Approximate values from a learned model for known or invented materials (not first-principles results).

Crystal & Space group & Case & Functional & Remark & Result \\
\hline
Ag$_3$GaS$_3$ & P2$_1$/c & - & ML-DFT-r2SCAN & - & predicted energy gap 0.97 eV \\
La2ReSi2Ge & P1 & (11-1) surface & ML-RPBE & - & carbon adsorption energy calculated with the RPBE functional 1.90 eV \\
Mn2ZnGaRh4 & P4/mbm & - & ML-DFT-r2SCAN & - & bulk modulus B$_0$ 195 GPa \\
Ni (111)–NiGe (210) interface & - & - & ML-r2SCAN+rVV10 & this method failed a lab check & work of separation 3.05 J/m2 \\
SrHf$_{44}$B$_{90}$ & Cmmm & - & ML-DFT-r2SCAN & - & G-modulus 225 GPa \\
Sr$_2$Ho$_{14}$Si$_7$GeO$_{39}$ & P1 & one holmium and one silicon atom with their lattice sites swapped, charge: 0 & ML-DFT-r2SCAN & - & energy cost of swapping two nearby atoms 3.69 eV \\
two-layer CoC$_2$N$_2$S$_2$ & - & - & ML-r2SCAN+rVV10 & this method failed a lab check & work of separation 0.219 J/m2 \\
Ru5Co2 & R-3m & (01-12) surface & ML-DFT-r2SCAN & - & work function Φ 4.69 eV \\
Al$_2$O$_3$–Nb$_2$O$_5$–La$_2$O$_3$ glass (65 mol% Al$_2$O$_3$, 20 mol% Nb$_2$O$_5$, 15 mol% La$_2$O$_3$) & - & - & ML-r2SCAN+rVV10 & a learned potential made the glass & gravimetric density 4.22 g/cm3 \\
a-HfSiO$_4$ covered by Be$_3$Ti & - & - & ML-DFT-r2SCAN & a learned potential made the glass & unrelaxed W$_{ad}$ 2.48 J/m2 \\
La$_8$Pd$_3$AsS$_4$ & R-3m & - & ML-r2SCAN+rVV10 & - & G-modulus 28.6 GPa \\
Sc$_3$GaO$_6$ & R-3 & $\mathrm{Mg_{Sc}}$ & ML-r2SCAN with HSE06 band edges & further charges may be stable & (-1/0) CTL above the VBM 1.04 eV \\
Sr2ZnAs2 & Ibam & (010) surface & ML-RPBE & - & nitrogen adsorption energy calculated with the RPBE functional 1.47 eV \\
C$_{11}$H$_{16}$NbO$_5$P & P2$_1$ & - & ML-r2SCAN+rVV10 & - & hole eff. mass 9.1 m_e \\
Ag$_5$Te$_3$ & I4/mcm & - & ML-DFT-HSE06 & - & predicted energy gap 0.00 eV \\
IrFeN(001) & P4/mmm & - & ML-DFT-r2SCAN & - & work function Φ 4.86 eV \\
Na5FeN2 & P-3m1 & - & ML-DFT-PBEsol & - & predicted energy gap 0.00 eV \\
Al$_2$SiTe & R32 & - & ML-DFT-HSE06 & - & predicted energy gap 1.29 eV \\
Pt3Sn(111) on LaGaO3(100) (orthorhombic perovskite structure) & - & - & ML-r2SCAN+rVV10 & this method failed a lab check & work of separation 1.24 J/m2 \\
Al$_3$AsN$_2$ & P2$_1$/c & $\mathrm{N_{As}}$ & ML-DFT-HSE06 & further charges may be stable & (-1/0) CTL above the VBM 2.60 eV \\
Hf4AuN3 & P63/mmc & - & ML-DFT-HSE06 & - & predicted energy gap 0.00 eV \\
Tl$_2$CdGeO$_4$(201) & Pmn2$_1$ & - & ML-RPBE & - & hydrogen adsorption energy calculated with the RPBE functional 0.13 eV \\
Rb$_3$ZnH$_5$(100) & I4/mcm & from the bulk band edges & ML-DFT-r2SCAN & - & ionization potential 3.54 eV \\
wurtzite-stannite Cu$_2$ZnSiS$_4$ (010) grown on tetragonal AgTcO$_4$ (112) & - & - & ML-r2SCAN+rVV10 & this method failed a lab check & work of separation 0.63 J/m2 \\
NbSe$_2$S & P2$_1$/m & - & ML-PBEsol+SOC & - & intrinsic resistivity at 300 K 72 uOhm cm \\
K6Al2Ag3BSb6 & Ibam & - & ML-DFT-r2SCAN & - & bulk modulus B$_0$ 25.7 GPa \\
YPdGa & P6$_3$mc & - & ML-DFT-r2SCAN & - & G-modulus 28.6 GPa \\
GeO$_2$-SnO$_2$-ZrO$_2$ glass (molar ratio 78:18:4) & - & - & ML-DFT-r2SCAN & a learned potential made the glass & low-frequency dielectric constant 7.6 \\
Gd$_3$Al$_4$O$_8$ & P2$_1$/c & - & ML-r2SCAN+U & - & bulk modulus B$_0$ 126 GPa \\
Ti2TaFe & P4/mmm & - & ML-DFT-r2SCAN & - & plasma frequency 4.75 eV \\
KCrAs$_2$Se$_4$ & P1 & - & ML-DFT-r2SCAN & - & G-modulus 10.1 GPa \\
Cd7HgAs16 & I4122 & - & ML-DFT-r2SCAN & - & predicted energy gap 0.47 eV \\